Properties predicted by machine learning (not first-principles results)

K₄SnTe₂Se₂ in C2/m
functional: ML-r2SCAN+rVV10
hole effective mass: 1.2 mₑ

Nb in Im-3m, dilute Hf solute
functional: ML-r²SCAN
heat of solution with respect to the pure elemental solute: 0.3 eV

AgMnMo2O8 in P-3m1
functional: ML-r2SCAN+U
hole effective mass: 6 mₑ

fcc Au, dilute limit of Ni doping
functional: ML-r²SCAN
heat of solution with respect to the pure elemental solute: 0.5 eV

YNiSi in F-43m
functional: ML-r²SCAN
remark: without LO-TO splitting
highest optical phonon frequency at Γ: 280 cm^-1

CoPdSi₄ in P4/mmm, V_Si⁰ defect, silicon-rich environment
functional: ML-r²SCAN
formation enthalpy: 1.1 eV

C18H54B2P2Ge4 in P-1
functional: ML-r2SCAN+rVV10
predicted electronic band gap: 4.8 eV

NbN(110) (rock salt type)/Ag(111) interface
functional: ML-r2SCAN+rVV10
remark: this method failed a lab check
work of separation: 2.1 J/m^2

amorphous Si67Ta24Y9 oxynitride with 24% N
functional: ML-r²SCAN
remark: a learned potential made the glass
energy of formation per atom: -2.5 eV/atom

BaMg₅Zn₂ in Immm
functional: ML-r²SCAN
remark: without LO-TO splitting
highest optical phonon frequency at Γ: 271 cm^-1

ZnBe₂Se₃ in Cmc2₁
functional: ML-r2SCAN+rVV10
static dielectric constant κ: 8

MnZr/amorphous SiO₂
functional: ML-r²SCAN
remark: a learned potential made the glass; this method failed a lab check
effective workfunction Φ_eff: 3.6 eV